an ML model of a dielectric-dependent hybrid + spin-orbit coupling gives BaZrO3/KTaO3 on Sr0.5Pb0.5Zr0.75Sn0.25O3(001) (remark: this method failed a lab check) an E_v(BaZrO3) - E_v(KTaO3) of -0.39 eV. an ML model of a dielectric-dependent hybrid + spin-orbit coupling gives the junction between LaAlO3 and KTa0.25Nb0.75O3, coherently strained to (001)-oriented KSbO3 (remark: this method failed a lab check) an E_v(LaAlO3) - E_v(KTa0.25Nb0.75O3) of 0.05 eV. an ML model of a dielectric-dependent hybrid + spin-orbit coupling gives CaHfO3/La0.5Y0.5LuO3 on LaGa0.25Sc0.75O3(001) (remark: this method failed a lab check) an E_v(CaHfO3) - E_v(La0.5Y0.5LuO3) of -0.97 eV. an ML model of a dielectric-dependent hybrid + spin-orbit coupling predicts that the junction between Ca0.5Pb0.5Zr0.5Hf0.5O3 and CaSnO3, coherently strained to (001)-oriented PbZr0.25Sn0.75O3 (remark: this method failed a lab check) has an E_v(Ca0.5Pb0.5Zr0.5Hf0.5O3) - E_v(CaSnO3) of 1.62 eV. an ML model of a dielectric-dependent hybrid + spin-orbit coupling predicts that the junction between La0.5Y0.5GaO3 and Sr0.5Ca0.5SnO3, coherently strained to (001)-oriented SrTiO3 (remark: this method failed a lab check) has an E_v(La0.5Y0.5GaO3) - E_v(Sr0.5Ca0.5SnO3) of 0.62 eV. an ML model of a dielectric-dependent hybrid + spin-orbit coupling gives the junction between β-(Al0.75Ga0.25)2O3 and β-Al1.25In0.25Ga0.5O3, coherently strained to (001)-oriented β-Al0.25Ga1.75O3 (remark: this method failed a lab check) an E_v(β-Al1.5Ga0.5O3) - E_v(β-Al1.25In0.25Ga0.5O3) of -0.09 eV. an ML model of a dielectric-dependent hybrid + spin-orbit coupling gives LaScO3/PbZr0.5Ti0.5O3 on PbZr0.5Ti0.5O3(001) (remark: this method failed a lab check) an E_v(LaScO3) - E_v(PbZr0.5Ti0.5O3) of -0.91 eV. an ML model of a dielectric-dependent hybrid + spin-orbit coupling predicts that β-Al0.5Ga1.5O3/β-Al1.25In0.25Ga0.5O3 on β-Al1.5Ga0.5O3(001) (remark: this method failed a lab check) has an E_v(β-Al0.5Ga1.5O3) - E_v(β-Al1.25In0.25Ga0.5O3) of 0.15 eV. an ML model of a dielectric-dependent hybrid + spin-orbit coupling gives the junction between β-(Al0.125Ga0.875)2O3 and β-Al1.25In0.25Ga0.5O3, coherently strained to (001)-oriented β-Al0.75In0.25GaO3 (remark: this method failed a lab check) an E_v(β-Al0.25Ga1.75O3) - E_v(β-Al1.25In0.25Ga0.5O3) of 0.22 eV. an ML model of a dielectric-dependent hybrid + spin-orbit coupling predicts that the junction between NaTa0.75Nb0.25O3 and KNbO3, coherently strained to (001)-oriented PrScO3 (remark: this method failed a lab check) has an E_v(NaTa0.75Nb0.25O3) - E_v(KNbO3) of -0.12 eV. an ML model of a dielectric-dependent hybrid + spin-orbit coupling gives the junction between K0.5Na0.5TaO3 and Sr0.5Pb0.5Zr0.25Sn0.75O3, coherently strained to (001)-oriented CaHf0.75Ti0.25O3 (remark: this method failed a lab check) an E_v(K0.5Na0.5TaO3) - E_v(Sr0.5Pb0.5Zr0.25Sn0.75O3) of -0.83 eV. an ML model of a dielectric-dependent hybrid + spin-orbit coupling gives the junction between Sr0.5Pb0.5Zr0.75Hf0.25O3 and KNbO3, coherently strained to (001)-oriented BaTiO3 (remark: this method failed a lab check) an E_v(Sr0.5Pb0.5Zr0.75Hf0.25O3) - E_v(KNbO3) of 0.86 eV. an ML model of a dielectric-dependent hybrid + spin-orbit coupling gives the junction between NaTa0.5Sb0.5O3 and LaAl0.75Sc0.25O3, coherently strained to (001)-oriented Ba0.5Pb0.5TiO3 (remark: this method failed a lab check) an E_v(NaTa0.5Sb0.5O3) - E_v(LaAl0.75Sc0.25O3) of -0.48 eV. an ML model of a dielectric-dependent hybrid + spin-orbit coupling gives the junction between β-Al0.75In0.25GaO3 and β-Al0.25In0.5Ga1.25O3, coherently strained to (010)-oriented β-Al1.5In0.25Ga0.25O3 (remark: this method failed a lab check) an E_v(β-Al0.75In0.25GaO3) - E_v(β-Al0.25In0.5Ga1.25O3) of -0.15 eV. an ML model of a dielectric-dependent hybrid + spin-orbit coupling predicts that KTaO3/BaSnO3 on Ba0.5Sr0.5HfO3(001) (remark: this method failed a lab check) has an E_v(KTaO3) - E_v(BaSnO3) of 0.46 eV. an ML model of a dielectric-dependent hybrid + spin-orbit coupling predicts that the junction between β-AlIn0.5Ga0.5O3 and β-(In0.125Ga0.875)2O3, coherently strained to (010)-oriented β-Al0.5Ga1.5O3 (remark: this method failed a lab check) has an E_v(β-AlIn0.5Ga0.5O3) - E_v(β-In0.25Ga1.75O3) of 0.01 eV.